thorium mononitride (100) [Fm-3m] contact to copper tantalum selenide (100) [P-43m]
functional: ML-r2SCAN+rVV10 with HSE06 band edges
remark: this method failed a lab check
hole barrier: 1.9 eV

Li3Sr2I7 (I4/mmm)
functional: ML-DFT (r2SCAN)
predicted least direct gap: 4.2 eV

orthorhombic Sc2Ir (Cmcm, orthorhombic)
functional: ML-DFT (r2SCAN)
vibrational free energy (600 K): -165 meV/atom

orthorhombic La2O3 (Pnma, orthorhombic)
functional: ML-GW (G0W0@r2SCAN)
predicted least direct gap: 4.9 eV

triclinic Ti3V7Zn2GaO24 (P1, triclinic)
functional: ML-r2SCAN+SOC
conduction spin splitting: 0 meV

zirconium diselenide (0001) [P-3m1]/silicon(100) [Fd-3m] heterojunction, coincidence cell 4
functional: ML-r2SCAN+rVV10 with HSE06 band edges
conduction offset (film less substrate): -0.2 eV

triclinic C24H18BrCo2KO8 (P-1, triclinic)
functional: ML-r2SCAN+rVV10
distance to the next conduction band: 0.0 eV

trigonal NaAlPaCl6 (P-31c, trigonal)
functional: ML-r2SCAN+rVV10
predicted band gap with spin-orbit coupling: 0.8 eV